Approximate values from a learned model for real and hypothetical materials (not first-principles results)

At the ML-r2SCAN+rVV10 level, TeSeF (P21/m) shows a vibrational free energy (100 K) of 23.4 meV/atom.
At the ML-r2SCAN level, Ba2Zn2O2TeSe (P3m1, trigonal) shows a vibrational free energy (100 K) of 26.7 meV/atom.
According to ML-r2SCAN, Sr5Ge2N6 (C2/c, monoclinic) has a vibrational free energy (100 K) of 50.7 meV/atom.
At the ML-r2SCAN level, SmOF (R-3m) shows a vibrational free energy (100 K) of 50.2 meV/atom.